Ba12Sr14Si5Pt3 (P-3m1, no. 164) / ML-DFT-r2SCAN / energy of cohesion: 2.97 eV/atom
HfAlV2Co3Os (P4/mmm, no. 123) / ML-DFT-r2SCAN / spectral reflectance R(λ) at 450 nm: 57.2 %
tungsten molybdenum sulfide WMoS4 (P-3m1, no. 164), N_S defect, in the growth that favours it most / ML-r2SCAN+rVV10 with HSE06 band edges (remark: further charges may be stable) / defect formation energy of the -1 charge state for E_F at the valence band edge: 1.77 eV
GaAs0.8125P0.1875/Al0.25Ga0.75P on AlP0.875Sb0.125(001) / ML-HSE06 + SOC / estimated band gap E_g of Al0.25Ga0.75P: 1.95 eV